Estimated by a model fitted to DFT

* cubic YIr2(100) grown on CsCl-type ThTe(110): surrogate r²SCAN+rVV10 work of separation 3.1 J/m²
* P-3m1 Pr2O3(0001) on Fm-3m CaF2(111): surrogate r²SCAN+rVV10 work of separation 1.51 J/m²
* fcc Cu(111) grown on cubic SrMg(110): surrogate r²SCAN+rVV10 work of separation 2.13 J/m²
* MAX-phase Zr2InN(0001) grown on cubic PbSe(111): surrogate r²SCAN+rVV10 (remark: this method failed a lab check: work of separation) work of separation 1.94 J/m²
* rock-salt LaBi(100) grown on cubic K2SiF6(111): surrogate r²SCAN+rVV10 (remark: this method failed a lab check: work of separation) work of separation 0.29 J/m²
* wurtz-stannite Cu2CdSiS4(010) grown on orthorhombic AgCu2PS4(010): surrogate r²SCAN+rVV10 work of separation 0.76 J/m²
* tetragonal MoO2(101) grown on orthorhombic Ta3S2(010): surrogate r²SCAN+rVV10 work of separation 0.71 J/m²
* hexagonal Co(10-10) grown on chalcopyrite AgAlTe2(101): surrogate r²SCAN+rVV10 (remark: this method failed a lab check: work of separation) work of separation 1.7 J/m²